Surrogate-model predictions

Formula & Theory & W$_{sep}$ [J m⁻²] \\
\hline
Pm$\bar{3}$m LaAlO$_3$ (110) grown on Pnma Ca$_2$GeO$_4$ (010) & ML-r2SCAN+rVV10 & 1.64 \\
I4/mmm Ba$_3$In$_2$O$_6$ (001) grown on F$\bar{4}$3m CuI (110) & ML-r2SCAN+rVV10 & 0.5 \\